Values estimated by a neural network for real and hypothetical materials.

compound  theory  work function of Ti5Se4 minus that of Sn [eV]
film of tetragonal Ti5Se4(110) on tetragonal Sn(110)  ML-r2SCAN+rVV10  -0.97